Values estimated by a neural network for real and hypothetical materials (not calculations):

Task: estimate the ML-r²SCAN result for LaCo2Zn2 [C2/m, No. 12].
Answer: ρλ figure of merit along the worst transport axis 32.0 ×10⁻¹⁶ Ω m²

Q: What does ML-r²SCAN give for HfTiSbIr [P-3m1]?
A: The reflectivity for light of wavelength 633 nm is 49.8 %.

Task: estimate the ML-r²SCAN result for TmZnAl [P63/mmc, No. 194].
Answer: ε″ (interband, 3 eV) 11.2

Q: What does ML-r2SCAN shifted to the HSE06 gap give for LiBH3 [C2/m, No. 12]?
A: The zero-frequency electronic birefringence Δn(0) is 0.087.

Q: What does ML-r²SCAN give for the (0001) surface of GaAlO3 [R-3c, No. 167]?
A: The position of filled surface states above the valence band edge is 0.345 eV.

Q: What does ML-r²SCAN give for Nb2Mn4Al3C3 [C2/c, No. 15]?
A: The ρλ figure of merit along the worst transport axis is 48.9 ×10⁻¹⁶ Ω m².

Q: What does ML-r²SCAN give for ScNiIn [P-62m, No. 189]?
A: The ε″ (interband, 0.5 eV) is 33.0.

Q: What does ML-r²SCAN give for CuPd7Au [Pmm2, No. 25]?
A: The reflectivity for light of wavelength 633 nm is 68.3 %.

Task: estimate the ML-HSE06 result for Sr2In2S5 [Ima2].
Answer: predicted band gap with SOC 1.70 eV

Task: estimate the ML-r²SCAN result for LaIrZnRu2 [P4/mmm, No. 123].
Answer: Θ_D 261 K

Q: What does ML-r2SCAN+rVV10 give for K6Zn3Br4Cl8 [P4/mmm, No. 123]?
A: The transverse speed of sound is 1.86 km/s.

Task: estimate the ML-r²SCAN result for ordered Hg0.5Zn0.5Te [Pmn21, No. 31] (evaluated at temperature T = 300 K).
Answer: volumetric specific heat at constant volume 1.27 MJ/(m³ K)